None of the values below was calculated or measured; each is a machine-learned estimate of what the named method would yield. Some random noise has been added.

The estimated r2SCAN value of the separation energy per unit area (after relaxation, impurity kept on the side that minimizes the energy) for a layer of Au(111) on a substrate of Nb-terminated NbB2(0001) with an amount of Ti equivalent to 0.62 ML sandwiched between them (remark: not checked against measurements) is 3.7 J m-2.
Within the estimated r2SCAN approximation, the segregation energy (final minus initial energy as the dopant leaves the semiconductor interior for the best interface site) for interstitial Mo in the interfacial region of TiAl/Si(111) (remark: an idealized interface) takes the value about -2.8 eV.
With the estimated HSE06 functional, the binding energy (> 0 is attractive) for neutral pair from neutral constituents for a complex of an interstitial tungsten atom and a palladium atom occupying a zirconium lattice site in tetragonal zirconium silicate (I41/amd, No. 141) works out to about 7.4 eV.
Result for a cobalt interstitial defect neighboring a zinc interstitial defect in rutile GeO2 (P42/mnm, tetragonal), estimated HSE06 level, pair binding energy (positive if bound) for neutral defects: about -0.47 eV.
For a system consisting of a vacancy–scandium defect pair (VO–ScZn) in B4 zinc oxide, the estimated HSE06 binding energy (positive if they attract) (between neutral defects) is -0.1 eV.
In this work, the minimum segregation energy (interface minus semiconductor interior, at the most favourable site) for one P atom in place of a host Ge atom at the junction of Cr3Ge and Ge(111) (remark: an idealized interface) at the estimated r2SCAN level is -1.93 eV.
[estimated r2SCAN] The bulk-to-interface segregation energy for one Cu atom in an interstitial position where YZn3 (relaxed from COD 2106397) meets Si(110) (remark: an idealized interface) is about -1.21 eV.
When Cr(110) in contact with KCl(110) across an interface containing B at a coverage of 0.33 ML (remark: this method failed a lab check: a work of adhesion's change between two substrates) is treated with estimated r2SCAN+rVV10, the relaxed separation energy per unit area is 0.72 J m-2.
For an interface between BaGe (relaxed from COD 2311050) and Si(001) containing a single Te atom replacing Si (remark: an idealized interface), we find the estimated r2SCAN segregation energy (negative when the best interface site is more stable than a site inside the semiconductor) to be -2.3 eV.
With estimated r2SCAN, the relaxed separation work (lower of the values for leaving the impurity on the film or on the substrate) for In(101) on WSi2(001) with 3.6 Cl atoms per square nanometre trapped beneath the film (remark: not checked against measurements) is 0.4 J m-2.
Based on estimated r2SCAN, the energy of segregation (dopant at the optimal interface site minus dopant in the semiconductor) for a single Pt interstitial at the interface between TiPt8 and Si(110) (remark: an idealized interface) is estimated at -2.9 eV.
Estimated HSE06 puts the interstitial binding energy (relative to the existing neutral cluster and a distant neutral interstitial, positive if bound) for a vacancy with two Ga on neighbouring lattice sites in germanium with an extra Co atom between lattice sites attached at 2.6 eV.
We consider As on Ge's site next to interstitial Cl in rutile GeO2 (P42/mnm), for which the estimated HSE06 binding energy E_b (neutral defects, > 0 is attractive) is about 2.33 eV.
The interface segregation energy obtained with estimated r2SCAN for As on the Si sublattice sitting between the Mo3Ga (relaxed from COD 4003990) film and the Si(111) surface (remark: an idealized interface) is about -1.0 eV.
Estimated r2SCAN predicts the segregation energy for an interstitial Hf atom where ZrVSi meets SiGe(110) (remark: an idealized interface) to be about -2.7 eV.
